orthorhombic Nb₂NiTe₅ (Cmcm, no. 63) by ML-r2SCAN → formation energy -0.49 eV/atom